Learned estimates of DFT results

1. C12H8F2OTe (P-1, #2): ML-r²SCAN+rVV10 hole mass 5 m_e
2. CsRb3MgBr6 (R-3c): ML-r²SCAN+rVV10 hole mass 8 m_e
3. NaAgMn2Cl6 (R3, #146): ML-r²SCAN+U hole mass 6 m_e
4. Cs6Na3Tl3Ge2F26 (Pbam, #55): ML-DFT-r2SCAN hole mass 17 m_e